| Crystal | Symmetry | Functional | Predicted E_g^dir [eV] |
|---|---|---|---|
| trigonal AgMgInTe3 | P312 | ML-r2SCAN | 0.67 |
| monoclinic Zn4PbCuO6 | C2 | ML-r2SCAN | 0.93 |
| tetragonal Cs3PaTe8 | I-42m | ML-r2SCAN+rVV10 | 1.04 |
| monoclinic Na2SrMnP2O8 | P2_1/c | ML-r2SCAN+U | 4.36 |
| triclinic GdHgPd2O2F6 | P1 | ML-HSE06 | 1.48 |
| triclinic FeZnNiMnTh4O12 | P1 | ML-HSE06 | 3.02 |
| MnScNbO6 | Cmce | ML-HSE06 | 2.68 |
| rhombohedral LaH2F | R-3m | ML-r2SCAN+rVV10 | 2.75 |
| monoclinic K7H7Rh2C21O17 | P2_1/c | ML-r2SCAN | 2.26 |
| tetragonal AlSi2As | I-42d | ML-HSE06 | 1.30 |
| triclinic LiAlCdGa6Te12 | P1 | ML-HSE06 | 1.87 |
| PtRhI7 | C2/c | ML-r2SCAN+rVV10 | 0.83 |